At the ML-hybrid DFT (HSE06) level, a Mg_{i} center in magnesium cadmium oxide Mg3CdO4 (P-43m) (remark: further charges may be stable) shows a transition level above valence band (+1/0) of 3.52 eV.
At the ML-DFT (r2SCAN) level, Ho on Al's site in Al2O3 (R-3c) (remark: further charges may be stable; 4f levels left out) shows a transition level above valence band (+1/0) of 0.94 eV.
At the ML-r2SCAN with HSE06 band edges level, a N_{O} center in SrSn(PO4)2 (C2/c) (remark: further charges may be stable) shows a transition level above valence band (+1/0) of 0.60 eV.
According to ML-hybrid DFT (HSE06), an In_{i} center in scandium indium nitride Sc4InN5 (R-3m) (remark: further charges may be stable) has a transition level above valence band (+1/0) of 1.54 eV.
At the ML-r2SCAN with HSE06 band edges level, a Sn_{B} center in CaGaO(BO3) (Ccc2) (remark: further charges may be stable) shows a transition level above valence band (+1/0) of 3.77 eV.
According to ML-r2SCAN+rVV10 with HSE06 band edges, a Se_{i} center in niobium selenide Nb2Se9 (P-1) (remark: further charges may be stable) has a transition level above valence band (+1/0) of 0.30 eV.
At the ML-r2SCAN with HSE06 band edges level, a H_{i} center in Cs2UO2(P2O7) (Pmmn) (remark: further charges may be stable) shows a transition level above valence band (+1/0) of 2.98 eV.
At the ML-DD-RSH-CAM level, a S_{O} center in Be5OS4 (I-4m2) (remark: further charges may be stable) shows a transition level above valence band (+1/0) of 0.51 eV.
According to ML-hybrid DFT (HSE06), S on Ge's site in Ag2CdGeS4 (I-4) (remark: further charges may be stable) has a transition level above valence band (+1/0) of 0.72 eV.
According to ML-r2SCAN with HSE06 band edges, As on Be's site in Be3As2 (Ia-3) (remark: further charges may be stable) has a transition level above valence band (+1/0) of 0.75 eV.
According to ML-hybrid DFT (HSE06), a V_{O} center in SrGa2(SeO3)4 (P-1) (remark: further charges may be stable) has a transition level above valence band (+1/0) of 2.47 eV.
At the ML-r2SCAN with HSE06 band edges level, a Li_{i} center in tin oxide SnO2 (P4_2/mnm) (remark: further charges may be stable) shows a transition level above valence band (+1/0) of 2.80 eV.
According to ML-r2SCAN with HSE06 band edges, a Cr_{Zn} center in barium zinc oxide Ba2ZnO3 (C2/c) (remark: further charges may be stable) has a transition level above valence band (+1/0) of 3.15 eV.
According to ML-hybrid DFT (HSE06), a Zr_{Rb} center in rubidium antimonide Rb3Sb (P6_3/mmc) (remark: further charges may be stable) has a transition level above valence band (+1/0) of 0.66 eV.
According to ML-r2SCAN with HSE06 band edges, an Al_{Mg} center in Mg2SiS4 (Pnma) (remark: further charges may be stable) has a transition level above valence band (+1/0) of 3.37 eV.
According to ML-r2SCAN with HSE06 band edges, an Al_{Be} center in beryllium tin arsenide BeSnAs2 (I-42d) (remark: further charges may be stable) has a transition level above valence band (+1/0) of 1.31 eV.